A fitted model's guesses for materials that may not exist (not first-principles results).

compound & symmetry & system & theory & remark & result \\
\hline
Pb$_{3}$Sr/SiO$_{2}$ gate stack & - & - & ML-r2SCAN & a learned potential made the glass & unrelaxed interfacial separation energy per unit area 1.0 J/m² \\
ZnBeSe2 & P3m1 & - & ML-r2SCAN & - & bulk modulus B$_{0}$ 70 GPa \\
Al$_{0.5}$Ga$_{0.5}$As$_{0.3125}$P$_{0.6875}$–GaAs$_{0.6875}$P$_{0.3125}$ heterointerface (substrate: GaAs(110)) & - & - & ML-HSE06+SOC & this method failed a lab check & barrier height for electrons going from the first layer to the second layer 0.0 eV \\
monoclinic Sr$_{2}$LaAlO$_{5}$ & C2, #5 & V$_{\mathrm{O}}$ (q = 0), O-rich & ML-r2SCAN & - & energy of formation 6.4 eV \\
hexagonal Dy$_{3}$CuSiSe$_{7}$ & P6$_{3}$, #173 & - & ML-r2SCAN & 4f levels left out & estimated bandgap 1.8 eV \\
amorphous SiO$_{2}$/HfO$_{2}$ interface modified by an oxide layer of 50 at.% Dy and 50 at.% Na on a cation basis & - & - & ML-r2SCAN & a learned potential made the glass; this method failed a lab check; the HfO2 is largely crystalline & change in threshold voltage -1.08 V \\
orthorhombic Pb$_{7}$Ti$_{3}$O$_{20}$ & Cmmm, #65 & - & ML-r2SCAN & - & clamped-ion dielectric permittivity ε(∞) 6.7 \\
tetragonal TiNbCo$_{2}$Sb$_{2}$ & P4/mcc, #124 & - & ML-HSE06 & - & estimated bandgap 0.0 eV \\